Estimates, from a fitted model

# ML-estimated formation enthalpy [eV/atom]; ML-estimated coefficient of thermal conductivity [W/(m K)]; ML-estimated mean atomic volume [Å³]
CaFe(TiO3)2 | -3.01 2.37 10.8
Si0.16Ge0.84 | -0.03 16.0 22
Na3Mg intermetallic | 0.05 62 35
AlO3Rh | -2.16 12.5 9.3
NdOs6 intermetallic | 0.04 12.7 16.5
ordered Si0.5Sn0.5O2 | -2.50 19.6 11.6
Hf2As | -0.92 9.7 19.2
InCuI3Br2 | -0.65 0.70 36
CuRh intermetallic | 0.03 59 12.8
cobalt silicide Co4Si5 | -0.40 23.0 12.0
CuGe | 0.00 53 15.1
GaAg3P2 | -0.11 1.46 18.1
Ca2Se5O17 | -1.28 2.09 14.4
Ge4Ru | -0.17 6.4 17.0
beryllium phosphide Be3P2 | -0.49 19.6 12.8
potassium bismuth oxide KBi2O3 (space group Cc) | -1.39 1.57 19.3
TeRh4 (space group I4/m) | -0.10 14.7 15.4
Sm2Pt2O7 | -2.21 5.7 12.4
Ni7Ir intermetallic | -0.01 73 11.4
tantalum cadmium copper oxide Ta2Cd2CuO8 | -2.24 2.37 12.4
ordered Mg0.75Cd0.25S | -1.46 5.2 23
BaCuI4 | -1.20 0.471 39
CuAs | -0.02 21.6 16.4
PdIn2 | -0.48 95 21
Bi2SeO6 | -1.11 1.50 14.0
copper tungsten fluoride CuWF6 | -2.33 1.54 14.1
Hf2La2S2O5 | -3.49 3.64 17.2
H4Ru | 0.09 9.5 6.7
Cd0.95Cu0.05Cr2S4 | -0.89 4.11 19.0
cobalt oxide Co2O3 | -1.27 17.2 9.0
cesium strontium cerium nitride CsSr4Ce3N7 | -1.25 2.96 18.9
cesium manganese oxide CsMn2O4 | -2.02 2.35 14.9